Estimated by a model fitted to DFT

According to estimated r2SCAN+rVV10, ScRh3(111) on a Ta2C(0001) substrate has a work per unit area to separate the interface into two free surfaces of 5.3 J m-2.